Machine-learning estimates for materials that may not exist.

Na solute in Ti at 750 K by ML-r²SCAN → ΔG$_{seg}$ at grain boundaries -0.26 eV
Sb solute in Cu at 450 K by ML-r²SCAN → ΔG$_{seg}$ at grain boundaries -0.75 eV
I solute in Co at 600 K by ML-r²SCAN → ΔG$_{seg}$ at grain boundaries -1.27 eV
Sr solute in Ag at 600 K by ML-r²SCAN → ΔG$_{seg}$ at grain boundaries -0.90 eV
Ta in Ti at 900 K by ML-r²SCAN → ΔG$_{seg}$ at grain boundaries -0.20 eV
Mg solute in Mo at 500 K by ML-r²SCAN → ΔG$_{seg}$ at grain boundaries -0.54 eV
Be solute in Au at 400 K by ML-r²SCAN → ΔG$_{seg}$ at grain boundaries -0.52 eV
Pt solute in Al at 850 K by ML-r²SCAN → ΔG$_{seg}$ at grain boundaries -0.55 eV
W solute in Al at 550 K by ML-r²SCAN → ΔG$_{seg}$ at grain boundaries -0.36 eV
Li solute in Mo at 400 K by ML-r²SCAN → ΔG$_{seg}$ at grain boundaries -0.60 eV
Tc solute in Au at 900 K by ML-r²SCAN → ΔG$_{seg}$ at grain boundaries -0.10 eV
H solute in Ag at 900 K by ML-r²SCAN → ΔG$_{seg}$ at grain boundaries 0.01 eV